Properties predicted by machine learning for real and hypothetical materials (not simulated directly)

ML-r2SCAN+D3 predicts that glassy Ga26Sb14Te60 (remark: a learned potential made the glass) has a formation energy of -0.19 eV/atom. ML-r²SCAN gives the germanium–palladium anti-site defect pair in Pd5Ge3 [#55] (charge: 0) an energy to exchange two nearby atoms of 1.53 eV.